Estimates from a network trained on simulations for real and hypothetical materials (not calculations):

formula, space group, case, theory, remark, result
P4/nmm BiOI(001) on R-3m Bi2GeTe4(0001), -, -, ML-r2SCAN+rVV10 with HSE06 band edges, -, valence band discontinuity ΔE_v (positive if higher in the film) -1.85 eV
Ba2GeP2, P21/c, -, ML-r2SCAN and r2SCAN+rVV10, -, ε(0) 16.7
rhodium ditelluride deposited on zinc selenide (001), -, -, ML-r2SCAN with HSE06 band edges, this method failed a lab check, electron Schottky barrier 1.71 eV
MgPt6Zr5, P63/m, -, ML-r²SCAN, -, predicted VBM–CBM gap 0.00 eV
"BePd deposited on silicon(111), with segregated Pt", -, -, ML-r²SCAN, -, interfacial energy σ -0.03 J/m^2
(010)-oriented Mo6Ta5Zr surface, P-1, -, ML-r2SCAN+rVV10, -, surface formation energy 2.98 J/m^2
amorphous Te60Ti40 oxide, -, -, an ML model of a learned potential, -, density 4.49 g/cm3
Ti2SnC, P63/mmc, (0001) surface, ML-r²SCAN, -, E_ads of CO (r2SCAN) -3.28 eV